Estimates, from a fitted model

Columns: ML-estimated thermal conductivity [W/(m K)]; ML-estimated Debye temperature [K]; ML-estimated bulk modulus B [GPa]; ML-estimated formation enthalpy [eV atom⁻¹]; ML-estimated atomic volume [Å³]
Bi1 Cl2 Cu1 Se1 = 0.82, 190, 41, -0.69, 23.1
Be1 Bi1 Li1 = 8.4, 300, 48, -0.21, 18.60
B1 O1 Sb1 Te2 = 1.42, 160, 19, -0.66, 25.4
Nd1 S3 Sb1 = 0.83, 250, 51, -1.3, 23.7
Cu2 Gd3 La2 Ni3 Sb7 = 10.1, 250, 78, -0.9, 22.3
Cu2 Mg3 O5 (#71) = 6.0, 590, 130, -2.1, 9.71
Mg2Ge0.7Si0.3 = 3.88, 500, 54, -0.33, 21.6
AgCl0.15Br0.85 (#225) = 0.57, 150, 40, -0.52, 23.9
Ag1 Sb2 = 16.6, 180, 60, 0.01, 25.3
Hf3 S10 Sn1 Zn2 = 1.19, 260, 57, -1.3, 21.8
In3 Ir7 Mg3 = 65, 280, 190, -0.35, 15.66
Bi2 Cl3 I6 Rb3 = 0.236, 120, 14, -1.1, 40.8
Zr0.67Ti0.33CoSb = 12.3, 390, 130, -0.74, 18.04
YbZn6Ga5As10 = 2.84, 280, 67, -0.42, 21.4
MgBiAu = 12.3, 160, 65, -0.32, 23.7
C2H2N3CrCl5 = 1.72, 210, 12, -0.38, 18.39
NdKTi3O8 = 1.82, 520, 130, -3.3, 12.50
P4/nmm BaAgSF = 1.27, 250, 56, -2.2, 21.0
LiY2F7 = 3.59, 430, 90, -4.2, 12.25
Ge1 Pb1 S2 = 0.84, 190, 41, -0.47, 23.4
Be1 O10 P2 Sn2 = 5.4, 500, 90, -2.4, 12.02
Fm-3m BiLiTe2 = 0.71, 180, 31, -0.54, 28.8
Na1 Se2 Y1 (#19) = 2.88, 270, 40, -1.9, 25.5
Br1 P1 Se1 = 2.05, 150, 14, -0.28, 27.8